* V (110) bonded to NiGe (210) (MnP type): ML-r2SCAN+rVV10 (remark: this method failed a lab check) work of separation W$_{sep}$ 3.72 J/m2
* orthorhombic Hf$_{2}$Ba$_{3}$Se$_{7}$ (space group Cmmm): ML-r2SCAN+rVV10 formation enthalpy -1.96 eV/atom
* a-FeHfC (atomic ratio Fe:Hf:C = 53:33:14): ML-DFT-r2SCAN (remark: a learned potential made the glass; the modulus is about 15% above a fully relaxed glass's) Young's modulus 130 GPa
* In$_{0.5625}$Al$_{0.375}$Ga$_{0.0625}$As–GaAs heterointerface, strained to InP (001): ML-HSE06 + spin-orbit coupling (remark: this method failed a lab check) conduction-band offset (GaAs minus In$_{0.5625}$Al$_{0.375}$Ga$_{0.0625}$As) -0.12 eV
* LuSb2Te2BrI4 (space group C2/c): ML-r2SCAN+rVV10 effective mass of a hole (m*$_{h}$) 0.69 m₀
* orthorhombic P$_{4}$ON$_{6}$ (space group Pnnm), O self-interstitial: ML-r2SCAN with HSE06 band edges (remark: further charges may be stable) E(0/+) - E$_{VBM}$ 1.38 eV
* hexagonal Sr$_{8}$P$_{2}$N$_{2}$O (10$\bar{1}$2) (space group P$\bar{6}$m2): ML-DFT-r2SCAN ΔE_NH$_{3}$* (r2SCAN) -1.05 eV
* orthorhombic ferrosoferric oxide (Fe$_{3}$O$_{4}$) (space group Pna2$_{1}$), O vacancy diffusion, ion charge: -2, path: the easiest: ML-HSE06 on a learned potential's paths diffusion barrier 0.63 eV
* Al$_{0.5}$In$_{0.5}$As–In$_{0.1875}$Al$_{0.3125}$Ga$_{0.5}$As$_{0.125}$Sb$_{0.875}$ heterointerface, strained to InP (001): ML-HSE06 + spin-orbit coupling (remark: this method failed a lab check) valence-band offset (In$_{0.5}$Al$_{0.5}$As minus In$_{0.1875}$Al$_{0.3125}$Ga$_{0.5}$As$_{0.125}$Sb$_{0.875}$) -1.00 eV
* triclinic Sc$_{2}$Si$_{3}$O$_{9}$ (011) (space group P$\bar{1}$): ML-DFT-r2SCAN ionization energy 7.73 eV
* monoclinic ScFeSe$_{3}$ (space group C2/m), scandium–iron anti-site defect pair, charge: 0: ML-r2SCAN+rVV10 swap energy ΔE$_{swap}$ for two nearby atoms 0.89 eV
* tetragonal CdZnTe$_{2}$ (100) [zincblende (110)]/cubic Cs$_{2}$SnCl$_{6}$ (100) interface, lattice match 3: ML-r2SCAN+rVV10 with HSE06 band edges valence-band offset (CdZnTe$_{2}$ minus Cs$_{2}$SnCl$_{6}$) 2.01 eV
* cubic Al$_{2}$Pd$_{21}$B$_{6}$ (space group Fm$\bar{3}$m), neutral Al-site vacancy, μ_Al at the Al-rich limit: ML-DFT-r2SCAN E$_{form}$ 2.92 eV
* hexagonal AlBiO$_{3}$ (space group P6$_{3}$/mmc): ML-DFT-HSE06 static dielectric constant κ 42.7
* monoclinic SnCa$_{2}$F$_{8}$ (space group C2/m): ML-DFT-r2SCAN high-frequency relative permittivity 2.13
* ScFe3B2 (space group P6/mmm), (11-20) surface: ML-DFT-r2SCAN surface energy γ 2.50 J/m2